Surrogate-model predictions

compound, functional, remark, ideal work of separation [J m⁻²]
Tl(0001) coating on GeO₂(101) (rutile type), ML-predicted r²SCAN+rVV10, this method failed a lab check: a work of adhesion's change between two substrates, 0.84
Cmcm BaPd(010) on R-3m Ba2PCl(10-14), ML-predicted r²SCAN+rVV10, this method failed a lab check: work of separation, 0.75
Nb(110) coating on Al-terminated 211 MAX-structured Ti₂AlN(0001), ML-predicted r²SCAN+rVV10, "this method has passed no lab check, and failed one on pairs that react", 3.74
NaYS₂(0001) [R3̄m]/SrMg₂Sb₂(0001) [P3̄m1] interface, ML-predicted r²SCAN+rVV10, -, 0.47
Cu₃Sn(021) [Pmmn]/KCuO₂(010) [Cmcm] interface, ML-predicted r²SCAN+rVV10, this method failed a lab check: work of separation, 0.74
TiRu(100) [Pm3̄m]/MoTe₂(001) [P2₁/m] interface, ML-predicted r²SCAN+rVV10, -, 2.12
Ta₅B₆(010) [Cmmm]/LaYO₃(110) [Pnma] interface, ML-predicted r²SCAN+rVV10, this method failed a lab check: work of separation, 1.53
NdZn(110) [Pm3̄m]/InP(110) [F4̄3m] interface, ML-predicted r²SCAN+rVV10, this method failed a lab check: work of separation, 1.76
Ta₂B(101) [I4/mcm]/Pt₂Si₃(101̄0) [P6₃/mmc] interface, ML-predicted r²SCAN+rVV10, -, 4.24
AuSn₄(001) [Ccce]/NbAs(001) [I4₁md] interface, ML-predicted r²SCAN+rVV10, -, 2.71
TiRu(100) [Pm3̄m]/TiAl(001) [P4/mmm] interface, ML-predicted r²SCAN+rVV10, -, 5.22
Pd(111) [Fm3̄m]/Cu₂SnTe₃(010) [Imm2] interface, ML-predicted r²SCAN+rVV10, -, 1.89